Surrogate-model predictions

When trigonal SnSe2 (0001)/cubic ZnS (111)A is calculated with surrogate r2SCAN+rVV10, the W_sep is 0.28 J m⁻².

When Sb (0001)/B-terminated MgB2 (10−14) (aluminium diboride type) is calculated with surrogate r2SCAN+rVV10 (remark: this method has passed no lab check, and failed one on pairs that react), the W_sep is 0.57 J m⁻².

When tetragonal Hf2Ge (112)/rhombohedral Ba3P2O8 (0001) is calculated with surrogate r2SCAN+rVV10 (remark: this method failed a lab check: work of separation), the W_sep is 1.07 J m⁻².

We ran surrogate r2SCAN+rVV10 on K (110)/Al-terminated AlB2 (0001) (aluminium diboride type) (remark: this method has passed no lab check, and failed one on pairs that react) and found that its W_sep is 0.81 J m⁻².

We ran surrogate r2SCAN+rVV10 on Sr (001)/InTaO4 (010) (wolframite type) (remark: this method failed a lab check: a work of adhesion's change between two substrates) and found that its W_sep is 2.23 J m⁻².

We ran surrogate r2SCAN+rVV10 on 6H SiC (0001)A/trigonal MgCl2 (0001) and found that its W_sep is 0.23 J m⁻².

We ran surrogate r2SCAN+rVV10 on cubic PmPo (100)/hexagonal Hf3Al3C5 (0001) and found that its W_sep is 1.57 J m⁻².

When cubic BaSnO3 (100)/cubic CdTe (100) is calculated with surrogate r2SCAN+rVV10, the W_sep is 0.78 J m⁻².

When hexagonal YB2 (11-20)/tetragonal AgGaS2 (103) is calculated with surrogate r2SCAN+rVV10 (remark: this method failed a lab check: work of separation), the W_sep is 2.45 J m⁻².

We ran surrogate r2SCAN+rVV10 on I-42d CuInSe2(101) on R-3m CsICl2(10-11) and found that its W_sep is 0.63 J m⁻².

We ran surrogate r2SCAN+rVV10 on cubic MgTe2 (100)/cubic CaO (100) and found that its W_sep is 0.39 J m⁻².

When C2/c BeP2(11-1) on P42/nmc ZrO2(101) is calculated with surrogate r2SCAN+rVV10, the W_sep is 1.46 J m⁻².

When hexagonal NbN (10-10)/orthorhombic PdGe (111) is calculated with surrogate r2SCAN+rVV10, the W_sep is 1.45 J m⁻².

We ran surrogate r2SCAN+rVV10 on tetragonal ThCl4 (001)/rhombohedral KSmS2 (10-14) and found that its W_sep is 0.56 J m⁻².

When cubic NdS (100)/orthorhombic AlTaO4 (010) is calculated with surrogate r2SCAN+rVV10 (remark: this method failed a lab check: work of separation), the W_sep is 1.09 J m⁻².

When Pm-3m FeNi3(111) on R-3m B(10-11) is calculated with surrogate r2SCAN+rVV10 (remark: this method failed a lab check: work of separation), the W_sep is 4.43 J m⁻².

When Pnma Sb2Se3(100) on I-42d CdSnAs2(100) is calculated with surrogate r2SCAN+rVV10, the W_sep is 0.45 J m⁻².

We ran surrogate r2SCAN+rVV10 on tetragonal Sr4As2O (001)/cubic ZnCr2O4 (110) and found that its W_sep is 1.76 J m⁻².

When hexagonal Nb5N6 (10-10)/cubic TmIn3 (100) is calculated with surrogate r2SCAN+rVV10, the W_sep is 2.99 J m⁻².

We ran surrogate r2SCAN+rVV10 on cubic Si (100)/cubic LiBr (100) and found that its W_sep is 0.35 J m⁻².

When tetragonal CoPt (001)/cubic Ba3SnO (110) is calculated with surrogate r2SCAN+rVV10, the W_sep is 1.3 J m⁻².

When orthorhombic ThSe2 (101)/cubic Cu2O (110) is calculated with surrogate r2SCAN+rVV10, the W_sep is 0.87 J m⁻².

We ran surrogate r2SCAN+rVV10 on tetragonal CoPt (100)/cubic Dy2O3 (110) (remark: this method failed a lab check: work of separation) and found that its W_sep is 2.17 J m⁻².

When hexagonal YSi2 (10-11)/cubic AuZn (111) is calculated with surrogate r2SCAN+rVV10, the W_sep is 1.93 J m⁻².